Surrogate-model predictions

| crystal | space group | case | functional | remark | result |
|---|---|---|---|---|---|
| germanium | - | Li at a Ge site next to S replacing a Ge atom | estimated HSE06 | shallow levels aren't counted | transition level for +1/-1 relative to the VBM 0.16 eV |
| LiTaO3 | - | diffusing Be interstitials with charge +2, rhombohedral | surrogate HSE06 | - | migration enthalpy 0.96 eV |
| HfO2 | Pca21 | Mn_Hf-V_Hf pair carrying total charge -1, polar orthorhombic | ML-predicted r2SCAN | - | activation energy for migration 2.76 eV |
| HfSiO4 | I41/amd | Te on the O sublattice and one Ga atom in place of a host Hf atom on neighbouring sites | ML-HSE06 | - | energy released by the reaction Ga_Hf(-1) + Te_O(+4) → Ga_Hf–Te_O(+3) 3.42 eV |
| Si2N2O | Cmc21 | vacancy of Si next to interstitial vanadium (V, which isn't a vacancy) | ML-predicted HSE06 | - | binding energy (p-type limit, EF = Ev, energy cost of separating the pair) 2.34 eV |
| C | Fd-3m | B_C-Pt_C complex | ML-HSE06 | - | defect-pair binding energy for B_C(-1) + Pt_C(+1) → B_C–Pt_C(0) 1.81 eV |
| silicon | - | nearest-neighbor pair of an extra, interstitial Be atom and Pd at a Si site | ML-predicted HSE06 | shallow levels aren't counted | ε(+2/+1) above the valence band maximum 0.16 eV |
| ZnSe | - | +2 state of mobile interstitial Pt, zinc-blende | ML-r2SCAN | - | migration barrier 0.77 eV |
| 4H-SiC | P63mc | Cl_C-Mn_i complex | ML-HSE06 | - | pair binding energy (Cl_C(+2) + Mn_i(0) → Cl_C–Mn_i(+2)) 1.19 eV |
| CuAu-type InGaAs2 | - | complex of La in place of one In atom and interstitial Ni, an ordered alloy | surrogate HSE06 | shallow levels aren't counted | position of the +1/0 level above the VBM 0.13 eV |
| bixbyite In2O3 | Ia-3 | nearest-neighbour pair of the O interstitial and S on the O sublattice | ML-estimated HSE06 | - | reaction energy gain for S_O(+2) + O_i(0) → S_O–O_i(+2) 1.98 eV |
| Hf0.5Zr0.5O2 in hafnia's polar orthorhombic form, with Hf and Zr in alternate (001) planes | - | La_Zr-Li_i pair | ML-estimated HSE06 | - | binding energy for La_Zr(-1) + Li_i(-1) + e⁻ → La_Zr–Li_i(-3) 0.32 eV |